Predictions of a model fitted to DFT

Sn6PdF16 (space group Pm) by ML-r2SCAN + spin-orbit coupling -> spin-splitting coefficient α for conduction electrons 0.1097 eV Å
C6H4FClN (space group P2_1/c) by ML-r2SCAN + spin-orbit coupling -> spin-splitting coefficient α for conduction electrons 0.0000 eV Å
Cs4ZrO4 (space group P2_1/c) by ML-r2SCAN + spin-orbit coupling -> spin-splitting coefficient α for conduction electrons 0.0000 eV Å
CdBe3Se4 (space group I-42m) by ML-r2SCAN + spin-orbit coupling -> spin-splitting coefficient α for conduction electrons 0.0693 eV Å
SiPt(CN)4 (space group P-1) by ML-r2SCAN + spin-orbit coupling -> spin-splitting coefficient α for conduction electrons 0.0000 eV Å
Cs4Nd3YS8 (space group R-3m) by ML-r2SCAN + spin-orbit coupling -> spin-splitting coefficient α for conduction electrons 0.0000 eV Å
NF4PbCl3 (space group R3) by ML-r2SCAN + spin-orbit coupling -> spin-splitting coefficient α for conduction electrons 0.1321 eV Å
K2Si3O3N3H (space group P21/m) by ML-r2SCAN + spin-orbit coupling -> spin-splitting coefficient α for conduction electrons 0.0000 eV Å
SiMo2O8 (space group P-31c) by ML-r2SCAN + spin-orbit coupling -> spin-splitting coefficient α for conduction electrons 0.0000 eV Å
RbLiSrS2 (space group C2/m) by ML-r2SCAN + spin-orbit coupling -> spin-splitting coefficient α for conduction electrons 0.0000 eV Å
Sr2PtH6 (space group Cmce) by ML-r2SCAN + spin-orbit coupling -> spin-splitting coefficient α for conduction electrons 0.0000 eV Å
CsKLiAs2Au3 (space group P-4) by ML-r2SCAN + spin-orbit coupling -> spin-splitting coefficient α for conduction electrons 0.1801 eV Å
C16H26Cl4N2O8Pb (space group P-1) by ML-r2SCAN + spin-orbit coupling -> spin-splitting coefficient α for conduction electrons 0.0000 eV Å
AlInWO6 (space group P-31c) by ML-r2SCAN + spin-orbit coupling -> spin-splitting coefficient α for conduction electrons 0.0000 eV Å
RbIr2Se3 (space group R-3m) by ML-r2SCAN + spin-orbit coupling -> spin-splitting coefficient α for conduction electrons 0.0000 eV Å
indium trifluoride (InF3) (space group Pnma) by ML-r2SCAN + spin-orbit coupling -> spin-splitting coefficient α for conduction electrons 0.0000 eV Å
H30C28N6Cl2O5 (space group R3m) by ML-r2SCAN + spin-orbit coupling -> spin-splitting coefficient α for conduction electrons 0.0367 eV Å
LiAlSi2N4 (space group Pc) by ML-r2SCAN + spin-orbit coupling -> spin-splitting coefficient α for conduction electrons 0.0500 eV Å
C10H8Cl2O4 (space group P-1) by ML-r2SCAN + spin-orbit coupling -> spin-splitting coefficient α for conduction electrons 0.0000 eV Å
Ba5Al2O8 (space group Cmce) by ML-r2SCAN + spin-orbit coupling -> spin-splitting coefficient α for conduction electrons 0.0000 eV Å
C12H18Cl2Li2PdS (space group P-1) by ML-r2SCAN + spin-orbit coupling -> spin-splitting coefficient α for conduction electrons 0.0000 eV Å
Bi3Mg2Ta3O14 (space group R-3m) by ML-r2SCAN + spin-orbit coupling -> spin-splitting coefficient α for conduction electrons 0.0000 eV Å
SiAs2Se6 (space group R3) by ML-r2SCAN + spin-orbit coupling -> spin-splitting coefficient α for conduction electrons 0.1621 eV Å
Pb2(PCl6)(HCl2)Cl2 (space group Cmc2_1) by ML-r2SCAN + spin-orbit coupling -> spin-splitting coefficient α for conduction electrons 0.2019 eV Å
TaCl2Br2 (space group Immm) by ML-r2SCAN + spin-orbit coupling -> spin-splitting coefficient α for conduction electrons 0.0000 eV Å
C15H15Te3OS (space group P-1) by ML-r2SCAN + spin-orbit coupling -> spin-splitting coefficient α for conduction electrons 0.0000 eV Å
K9LiAg14IrCl21F6 (space group P-1) by ML-r2SCAN + spin-orbit coupling -> spin-splitting coefficient α for conduction electrons 0.0000 eV Å
K2Mg3Te4 (space group C222) by ML-r2SCAN + spin-orbit coupling -> spin-splitting coefficient α for conduction electrons 0.0844 eV Å
LiScIrP (space group I212121) by ML-r2SCAN + spin-orbit coupling -> spin-splitting coefficient α for conduction electrons 0.2257 eV Å
Sr3B2N4 (space group Pm-3m) by ML-r2SCAN + spin-orbit coupling -> spin-splitting coefficient α for conduction electrons 0.0000 eV Å
Ba5Bi2OTe (space group P4/mmm) by ML-r2SCAN + spin-orbit coupling -> spin-splitting coefficient α for conduction electrons 0.0000 eV Å
C6H4IClO (space group P21/c) by ML-r2SCAN + spin-orbit coupling -> spin-splitting coefficient α for conduction electrons 0.0000 eV Å